Sn4Ge4SeO7 (#6) by ML-HSE06 → predicted band gap with spin-orbit coupling 1.57 eV